Machine-learning estimates, not calculations

ML-predicted r2SCAN+rVV10 predicts that the Ge4As2Te7(0001)/Ga2Te5(100) interface has an interfacial work of separation of 0.24 J/m2.
ML-predicted r2SCAN+rVV10 gives Sb(0001) in contact with LaAlO3(10−10) (remark: this method failed a lab check: a work of adhesion's change between two substrates) an interfacial work of separation of 0.36 J/m2.
ML-predicted r2SCAN+rVV10 gives the Ag2BaS2(10-11)/triclinic HfZrO4(101) [baddeleyite (-101)] interface an interfacial work of separation of 0.88 J/m2.
ML-predicted r2SCAN+rVV10 gives the Cu6Sn5(001)/NaAlF4(010) interface (remark: this method failed a lab check: work of separation) an interfacial work of separation of 0.35 J/m2.
ML-predicted r2SCAN+rVV10 predicts that the CdTe(110)/MgSe2(110) interface has an interfacial work of separation of 0.79 J/m2.
ML-predicted r2SCAN+rVV10 gives the BaSe3(100)/Cs2ZrCl6(110) interface an interfacial work of separation of 0.2 J/m2.
ML-predicted r2SCAN+rVV10 gives Cmce Ga(001) on F-43m GaP(110) (remark: this method failed a lab check: work of separation) an interfacial work of separation of 0.96 J/m2.
ML-predicted r2SCAN+rVV10 predicts that I4/mmm In(101) on P42/mnm GeO2(100) (remark: this method failed a lab check: work of separation) has an interfacial work of separation of 0.47 J/m2.